Compound & Symmetry & Functional & Interband part of Im ε(ω) at a photon energy of 3 eV \\
\hline
TiRhPdZn & I$\bar{4}$m2, No. 119 & ML-r2SCAN & 21.6 \\